ML-r²SCAN gives cubic Hf₄Os₃Ir [Im3̄m, no. 229] a dielectric loss factor ε″ at 633 nm wavelength of 20.0. ML-r²SCAN+rVV10 predicts that monoclinic NaH₂IrBr₈ [C2/m, no. 12] has a predicted electronic band gap Eg with SOC included of 0.25 eV. ML-HSE gives ZnSn2SiO5 [P-1] a predicted minimum direct energy gap of 2.84 eV. ML-r²SCAN gives Gd2Mn3Ni9P7 [P-6] a current spin polarisation P of 12 %.